Machine-learning estimates for possibly hypothetical materials (not simulated directly)

[ML-r2SCAN with HSE06's shift] a-Ga2O3-SiO2-MgO (molar ratio 52.7:26:21.4) (remark: a learned potential made the glass; this method failed a lab check): predicted Tauc gap = 3.82 eV
[ML-DFT-r2SCAN] Ir host with K solute at T = 500 K: free energy of segregation to grain boundaries = -2.13 eV
[ML-DFT-HSE06] K3Al2As3 [P21/m], Si on Al's site (remark: further charges may be stable): transition level above valence band (+1/0) = 1.62 eV
[ML-DFT-HSE06] MnBi2Sb2Se2S5 [Pnma]: electronic permittivity = 11.4